Estimated by a model fitted to DFT

{"formula": "zinc-blende GaAs", "case": "S interstitial [+2]", "xc": "ML-predicted r2SCAN", "migration enthalpy [eV]": 1.12}
{"formula": "Al2O3", "case": "interstitially diffusing Fe [+4], corundum", "xc": "ML-predicted r2SCAN", "migration enthalpy [eV]": 4.27}